Estimates, from a fitted model

For each compound: ML-estimated atomic volume [Å³]; ML-estimated Debye temperature [kelvin]; ML-estimated energy of formation [eV/atom]; ML-estimated bulk modulus K [GPa]; ML-estimated shear modulus [GPa]
Li2NiH2 | 8.5 557 -0.32 50 38.8
ErBr3O9 | 15.0 257 -0.65 35.6 19.2
RbP3BeO9 | 14.2 437 -2.60 38.9 28.7
C11H8ClPO3 | 11.3 281 -0.22 11.8 6.2
BaNaB7O12 | 11.5 446 -2.77 43.0 26.7
SrDyRbSe3 | 30 212 -2.08 36.8 22.3
Ho0.3Dy0.7PdSn | 21 254 -0.98 100 47.2
Y5O9F2 | 12.8 479 -3.66 153 69